Surrogate-model predictions

## zircon-type ZrSiO4, Ta_Si-H_i complex
estimated HSE06 results
remark: shallow levels aren't counted
thermodynamic +2/0 level above the valence band: 3.83 eV

## zinc-blende GaAs [F-43m], silicon on the arsenic site paired with a N_i interstitial
estimated HSE06 results
reaction energy gain for Si_As(-1) + N_i(0) → Si_As–N_i(-1): 0.4 eV